Machine-learning estimates, not calculations

compound	theory	separation work [J/m2]
cubic Na2S(110) covered by chalcopyrite AgAlTe2(101)	surrogate r²SCAN+rVV10	0.56